Estimated by a model fitted to DFT

Crystal  Method  Remark  Work of separation [J/m²]
cubic VTc(111) with a tetragonal Cr5B3(112) overlayer  ML-estimated r²SCAN+rVV10  -  5.39
rhombohedral Sr3V2O8(0001) with a TiSi2(010) (Fddd) overlayer  ML-estimated r²SCAN+rVV10  this method failed a lab check: work of separation  0.97
Fm-3m LuS(100) on Pm-3m BaSnO3(100)  ML-estimated r²SCAN+rVV10  this method failed a lab check: work of separation  3.1
I41/amd Sn(100) on Pm-3m TmTl(100)  ML-estimated r²SCAN+rVV10  -  2.27
tetragonal Rb2HgO2(001) with a tetragonal InGaAs2(001) [zincblende (100)] overlayer  ML-estimated r²SCAN+rVV10  -  0.6
tetragonal NbIr(101) with a hexagonal MoP(10-10) overlayer  ML-estimated r²SCAN+rVV10  -  3.69
P63/mmc ScTe(10-10) on Im-3m Mo(110)  ML-estimated r²SCAN+rVV10  -  1.53
rhombohedral MoB2(10-14) with a cubic TbHg(111) overlayer  ML-estimated r²SCAN+rVV10  -  2.8
cubic BaZrO3(100) with a tetragonal TiAl3(112) overlayer  ML-estimated r²SCAN+rVV10  this method failed a lab check: work of separation  1.15
P-3m1 SnSe2(0001) on R-3m YOF(0001)  ML-estimated r²SCAN+rVV10  -  0.39
tetragonal Cu2CdSnTe4(101) with a tetragonal Ga2AsP(100) [zincblende (110)] overlayer  ML-estimated r²SCAN+rVV10  -  0.67
trigonal Ag2BaS2(0001) with a GaSe(0001) (P-6m2) overlayer  ML-estimated r²SCAN+rVV10  -  0.4
Ag(001)/CeO2(111) interface  ML-estimated r²SCAN+rVV10  this method failed a lab check: a work of adhesion's change between two substrates  0.93
tetragonal Hf3Ge2(100) with a cubic NbC(100) overlayer  ML-estimated r²SCAN+rVV10  -  2.9
tetragonal ZnSnAs2(101) with a tetragonal HfSiO4(100) overlayer  ML-estimated r²SCAN+rVV10  -  0.53
hexagonal BaAgSb(10-12) with a rhombohedral RbTmS2(10-11) overlayer  ML-estimated r²SCAN+rVV10  -  0.66